Q: What does ML-r²SCAN+U+rVV10 give for Mn$_{5}$CoO$_{12}$ in C2/m, monoclinic (remark: without LO-TO splitting)?
A: The highest phonon wavenumber at q = 0 (without LO–TO splitting) is 630 cm-1.

Task: estimate the ML-r2SCAN result for Cu$_{5}$Zr in F$\bar{4}$3m, cubic (remark: without LO-TO splitting).
Answer: highest phonon wavenumber at q = 0 (without LO–TO splitting) 330 cm-1